{"formula": "Ge0.42Te0.43Se0.15 glass", "xc": "ML-r²SCAN with HSE06's shift", "remark": "a learned potential made the glass; this method failed a lab check", "predicted Tauc bandgap E_g [eV]": 0.50}
{"formula": "Si0.59P0.34Ti0.07O2.17 glass", "xc": "ML-r²SCAN with HSE06's shift", "remark": "a learned potential made the glass; this method failed a lab check", "predicted Tauc bandgap E_g [eV]": 4.69}
{"formula": "La0.56Ta0.44O1.94 glass", "xc": "ML-r²SCAN with HSE06's shift", "remark": "a learned potential made the glass; this method failed a lab check", "predicted Tauc bandgap E_g [eV]": 5.13}
{"formula": "amorphous Si68Mg20N12 oxide", "xc": "ML-r²SCAN with HSE06's shift", "remark": "a learned potential made the glass; this method failed a lab check", "predicted Tauc bandgap E_g [eV]": 6.03}